Estimates from a network trained on simulations.

At the ML-r²SCAN+U level, NiGdNbO4F2 [Pm] shows an effective mass of a hole (m*h) of 4.8 mₑ.
According to ML-r²SCAN+rVV10 with HSE06 band edges, C2/m As2Te3(100) on R-3m GaGeTe(0001) has a ΔEv (As2Te3 relative to GaGeTe) of -0.20 eV.
According to ML-DFT (r2SCAN), amorphous S84Ni16 oxide (remark: a learned potential made the glass) has a total dielectric constant (electronic + ionic) of 6.30.
At the ML-DFT (r2SCAN) level, the (10-1) surface plane of OSc2Se2 [#12] (from the bulk band edges) shows an E_vac − E_VBM of 5.62 eV.
According to ML-r²SCAN+rVV10 with HSE06 band edges, Bi on S's site in Ni2Bi6S11 [P3] (in the growth that favours it most) (remark: further charges may be stable) has a defect formation energy E^f for a mid-gap Fermi level of 1.25 eV.
According to ML-r²SCAN+rVV10, boron scandium aluminum oxide glass (Sc/(B+Sc+Al) = 0.09, Al/(B+Sc+Al) = 0.07) (remark: a learned potential made the glass) has a ρ of 2.13 g/cm^3.
At the ML-DFT (r2SCAN) level, germanium(001) with a Zr6FeAl2 overlayer shows a specific interface energy γi of -0.45 J/m².
According to ML-DFT (r2SCAN), Pt3Se8V2 [#55] (at 300 K) has a κ_lat without phonon-isotope scattering of 7.4 W m-1 K-1.
According to ML-PBE0, Ag6Bi2LiO14V3 [#139] has a static εr of 23.0.
At the ML-DFT (r2SCAN) level, Cs2K2O4Ru [#12] shows a predicted bandgap energy of 0.74 eV.
According to ML-DFT (r2SCAN), the (212) surface plane of FePd2Tc [#123] has a specific surface energy of 2.05 J/m².
At the ML-DFT (r2SCAN) level, Ba2Gd3MnO12 [#166] shows a shear modulus μ of 45.4 GPa.
According to ML-DFT (r2SCAN), the (110) surface plane of AuGa2Sc [#123] has a specific surface energy of 1.12 J/m².
According to ML-r²SCAN+rVV10, P-3m1 Sc2C(0001) on Pnma Ni2Si(100) (remark: this method failed a lab check) has a work of interfacial separation of 3.75 J/m².
According to ML-HSE06 with spin–orbit coupling, the interface of Al0.8125Ga0.1875As0.75Sb0.25 with In0.1875Al0.4375Ga0.375P, strained to GaAs (110) (remark: this method failed a lab check) has a ΔEc (In0.1875Al0.4375Ga0.375P relative to Al0.8125Ga0.1875As0.75Sb0.25) of 0.11 eV.
At the ML-DFT (r2SCAN) level, neutral V_Ba in Ba2H2In [#139] (Ba-rich) shows an E_f of 2.43 eV.